Estimates, from a fitted model

Columns: ML-estimated T_m [K]; ML-estimated formation enthalpy [eV/atom]
GeO 1023 -1.41
Cu<sub>3</sub>Mn 1269 0.00
KPCSe 594 -0.24
Nd4Y2S9 1908 -2.37
Na3Tc7O26 630 -1.49
SPd<sub>2</sub>O<sub>5</sub> 1020 -1.06
Na2HfIn 1019 -0.07
FeKGe<sub>2</sub>O<sub>6</sub> 1356 -1.92
Pt7B3 1514 -0.19
Tm<sub>3</sub>IO<sub>8</sub> 2018 -2.80
Mn<sub>3</sub>Sm<sub>2</sub>As<sub>4</sub>S<sub>12</sub> 1056 -0.92
LaCo2 1274 -0.10
InCl<sub>3</sub> 681 -1.40
VGe 1613 -0.34
PtHo 2194 -1.19
In<sub>2</sub>Gd 1497 -0.58
GaAlMnTe<sub>4</sub> 1131 -0.53
Co<sub>7</sub>YCe 1399 -0.19
Bi<sub>2</sub>Rb<sub>3</sub>F<sub>9</sub> 923 -2.66
PdK<sub>2</sub>I<sub>6</sub> 625 -0.83
LuBr<sub>3</sub> 1227 -2.12
KCs<sub>2</sub>Sb 843 -0.54
W<sub>5</sub>F<sub>3</sub> 1817 -0.62
K<sub>0.82</sub>Cs<sub>0.18</sub>Cl 977 -2.27